Surrogate-model predictions

[estimated r²SCAN+rVV10] orthorhombic TlF (001) with a B2 YAg (110) overlayer (remark: this method failed a lab check: work of separation): work of separation = 1.9 J/m²
[estimated r²SCAN+rVV10] Mo (110)/NiSi (210) interface (remark: this method has passed no lab check, and failed one on pairs that react): work of separation = 4.01 J/m²
[estimated r²SCAN+rVV10] Pnma IrGe(011) on I41/a BaWO4(101) (remark: this method failed a lab check: work of separation): work of separation = 0.63 J/m²
[estimated r²SCAN+rVV10] Y(0001) on Mo2N(100) (anti-anatase structure) (remark: this method has passed no lab check, and failed one on pairs that react): work of separation = 2.91 J/m²
[estimated r²SCAN+rVV10] orthorhombic AlGaN2 (010) [wurtzite (10-10)] with a TaN (10-11) (P-6m2) overlayer (remark: this method failed a lab check: work of separation): work of separation = 3.01 J/m²
[estimated r²SCAN+rVV10] cubic ScPt3 (110) with a tetragonal Zr3Si (110) overlayer: work of separation = 5.47 J/m²
[estimated r²SCAN+rVV10] orthorhombic BaI2 (100) with a hexagonal LaCu2 (10-11) overlayer (remark: this method failed a lab check: work of separation): work of separation = 0.53 J/m²
[estimated r²SCAN+rVV10] monoclinic ZrSe3 (001) with a cubic C (100) overlayer: work of separation = 1.23 J/m²
[estimated r²SCAN+rVV10] Cmce Ga(100) on Fm-3m Yb(111): work of separation = 2.07 J/m²
[estimated r²SCAN+rVV10] hexagonal LaZn5 (10-10) with a hexagonal NbB2 (11-20) overlayer: work of separation = 3.19 J/m²
[estimated r²SCAN+rVV10] hexagonal Ba4Ta2O9 (0001) with a monoclinic Ir4Si5 (001) overlayer (remark: this method failed a lab check: work of separation): work of separation = 1.07 J/m²
[estimated r²SCAN+rVV10] orthorhombic ScAlN2 (010) [wurtzite (10-10)] with a cubic Mo3Ge (100) overlayer (remark: this method failed a lab check: work of separation): work of separation = 2.93 J/m²